Formula & Method & Remark & Result \\
\hline
PbTiO3/LaGa0.5Sc0.5O3 on CaHf0.25Sn0.75O3(001) & an ML model of a dielectric-dependent hybrid with spin–orbit coupling & this method failed a lab check & conduction-band edge of LaGa$_{0.5}$Sc$_{0.5}$O$_{3}$ above that of PbTiO$_{3}$ 3.11 eV \\
Ba$_{0.5}$Ca$_{0.5}$Zr$_{0.75}$Sn$_{0.25}$O$_{3}$/LaScO$_{3}$ heterojunction (substrate: Sr$_{0.5}$Pb$_{0.5}$HfO$_{3}$(001)) & an ML model of a dielectric-dependent hybrid with spin–orbit coupling & this method failed a lab check & conduction-band edge of LaScO$_{3}$ above that of Ba$_{0.5}$Ca$_{0.5}$Zr$_{0.75}$Sn$_{0.25}$O$_{3}$ 0.72 eV \\
Ba$_{0.5}$Pb$_{0.5}$Hf$_{0.25}$Ti$_{0.75}$O$_{3}$/Sr$_{0.5}$Pb$_{0.5}$SnO$_{3}$ heterojunction (substrate: KNbO$_{3}$(001)) & an ML model of a dielectric-dependent hybrid with spin–orbit coupling & this method failed a lab check & conduction-band edge of Sr$_{0.5}$Pb$_{0.5}$SnO$_{3}$ above that of Ba$_{0.5}$Pb$_{0.5}$Hf$_{0.25}$Ti$_{0.75}$O$_{3}$ 0.50 eV \\
β-(Al$_{0.25}$Lu$_{0.75}$)$_{2}$O$_{3}$/β-(Al$_{0.125}$Ga$_{0.875}$)$_{2}$O$_{3}$ heterojunction (substrate: β-Al$_{1.25}$In$_{0.5}$Ga$_{0.25}$O$_{3}$(001)) & an ML model of a dielectric-dependent hybrid with spin–orbit coupling & this method failed a lab check & conduction-band edge of β-Al$_{0.25}$Ga$_{1.75}$O$_{3}$ above that of β-Al$_{0.5}$Lu$_{1.5}$O$_{3}$ -1.59 eV \\
SrSnO3/CaSnO3 on Ba0.5Pb0.5Ti0.25Ge0.75O3(001) & an ML model of a dielectric-dependent hybrid with spin–orbit coupling & this method failed a lab check & conduction-band edge of CaSnO$_{3}$ above that of SrSnO$_{3}$ 0.35 eV \\
La$_{0.5}$Y$_{0.5}$InO$_{3}$/KTaO$_{3}$ heterojunction (substrate: KTaO$_{3}$(001)) & an ML model of a dielectric-dependent hybrid with spin–orbit coupling & this method failed a lab check & conduction-band edge of KTaO$_{3}$ above that of La$_{0.5}$Y$_{0.5}$InO$_{3}$ -1.31 eV \\
β-Al1.25In0.5Ga0.25O3/β-Al0.5Ga1.5O3 on β-Al0.75Ga1.25O3(010) & an ML model of a dielectric-dependent hybrid with spin–orbit coupling & this method failed a lab check & conduction-band edge of β-Al$_{0.5}$Ga$_{1.5}$O$_{3}$ above that of β-Al$_{1.25}$In$_{0.5}$Ga$_{0.25}$O$_{3}$ 0.18 eV \\
SrSnO$_{3}$/LaScO$_{3}$ heterojunction (substrate: Ba$_{0.5}$Ca$_{0.5}$TiO$_{3}$(001)) & an ML model of a dielectric-dependent hybrid with spin–orbit coupling & this method failed a lab check & conduction-band edge of LaScO$_{3}$ above that of SrSnO$_{3}$ 2.39 eV \\
β-Ga$_{2}$O$_{3}$/β-(Al$_{0.75}$Ga$_{0.25}$)$_{2}$O$_{3}$ heterojunction (substrate: β-Sc$_{1.5}$In$_{0.5}$O$_{3}$(010)) & an ML model of a dielectric-dependent hybrid with spin–orbit coupling & this method failed a lab check & conduction-band edge of β-Al$_{1.5}$Ga$_{0.5}$O$_{3}$ above that of β-Ga$_{2}$O$_{3}$ 1.46 eV \\
β-Al0.75Ga1.25O3/β-Al0.5In0.25Ga1.25O3 on β-AlIn0.25Ga0.75O3(−201) & an ML model of a dielectric-dependent hybrid with spin–orbit coupling & this method failed a lab check & conduction-band edge of β-Al$_{0.5}$In$_{0.25}$Ga$_{1.25}$O$_{3}$ above that of β-Al$_{0.75}$Ga$_{1.25}$O$_{3}$ -0.30 eV \\
β-Al$_{1.25}$In$_{0.25}$Ga$_{0.5}$O$_{3}$/β-(Al$_{0.125}$Ga$_{0.875}$)$_{2}$O$_{3}$ heterojunction (substrate: β-Ga$_{2}$O$_{3}$(010)) & an ML model of a dielectric-dependent hybrid with spin–orbit coupling & this method failed a lab check & conduction-band edge of β-Al$_{0.25}$Ga$_{1.75}$O$_{3}$ above that of β-Al$_{1.25}$In$_{0.25}$Ga$_{0.5}$O$_{3}$ -0.50 eV \\
Ba0.5Sr0.5HfO3/Ca0.5Pb0.5ZrO3 on Sr0.5Ca0.5SnO3(001) & an ML model of a dielectric-dependent hybrid with spin–orbit coupling & this method failed a lab check & conduction-band edge of Ca$_{0.5}$Pb$_{0.5}$ZrO$_{3}$ above that of Ba$_{0.5}$Sr$_{0.5}$HfO$_{3}$ -0.12 eV \\